Estimated by a model fitted to DFT

crystal & space group & system & theory & remark & charge-state transition level (0/-) referenced to the VBM [eV] \\
\hline
monoclinic HfO2 & P21/c & Zr on Hf's site next to interstitial Mn & estimated DFT-HSE06 & shallow levels aren't counted & 4.39 \\